Estimates, from a fitted model

# ML-estimated band gap [eV]; ML-estimated elastic modulus [GPa]; ML-estimated modulus of rigidity [gigapascals]; ML-estimated enthalpy of formation [eV/atom]
Cs2TeMo2.1S0.9O12 is 3.20, 49.3, 19.1, -1.87
lanthanum dysprosium copper telluride LaDyCuTe3 is 0.86, 63, 24.8, -1.34
CdSe0.95S0.05 is 1.74, 43.0, 15.8, -0.73
Ba2Sb0.35As1.65S5 is 2.04, 40.4, 16.2, -1.23
GeO3Zn is 4.75, 176, 64, -1.94
lutetium yttrium selenide Lu1.9Y0.1Se3 (R-3c) is 2.30, 73, 28.2, -2.01
rubidium cesium iron iodide Rb0.25Cs0.75FeI3 is 2.29, 14.8, 5.7, -0.96
CsSiSbTe4 is 1.15, 20.0, 7.9, -0.43
intermetallic Ca3.7Ce0.3Bi3 is 0.41, 53, 21.4, -0.98
MnPb1.75Zn0.25O4 is 1.76, 79, 31.7, -1.54
calcium phosphide CaP2 is 1.44, 80, 33.0, -0.87
magnesium mercury telluride Mg0.09Hg0.91Te is 0.22, 36.1, 13.9, -0.23
Ba0.49Sr1.51ZnWO6 is 3.62, 149, 58, -2.72
ClP1.5N1.5 is 4.22, 29.1, 11.8, -0.35
Ba5SO4 is 3.51, 77, 29.5, -2.76
sodium neodymium vanadium sulfide Na3NdV2S8 is 1.74, 31.9, 12.3, -1.29
Rb3.12Gd2Cu0.88Se5 is 2.17, 43.1, 17.2, -1.66
BaGa2Te4 is 1.41, 36.7, 14.9, -0.92
K2Nd2Hf0.9Ti2.1O10 is 3.47, 167, 66, -3.35
barium scandium tin nitride BaScSn4N7 is 2.06, 204, 81, -0.49
Ca2As is 0.70, 76, 32.5, -1.09
BaCu3Pt4O12 is 0.92, 165, 64, -0.97
calcium zirconium niobium sulfide CaZr0.92Nb0.08S3 is 1.75, 88, 36.3, -2.00
Rb2ZrGe3O9 is 4.99, 102, 40.1, -2.41
calcium samarium manganese oxide Ca5Sm8Mn4O21 is 2.99, 158, 65, -3.27
indium beryllium gallium selenide In3BeGaSe7 is 2.04, 51, 20.0, -0.72
KHo(TeO3)2 is 3.72, 53, 21.2, -2.06
Gd2S3O12 is 6.69, 71, 28.7, -2.39
TlHBr is 2.98, 16.5, 6.3, -0.42
Sc0.04Bi1.96S3 is 1.21, 49.1, 20.2, -0.33
TbAs2BiSe8 is 0.99, 40.2, 15.9, -0.53
Tb3Mg0.5S7Ge0.14Si0.86 is 2.66, 88, 34.1, -1.88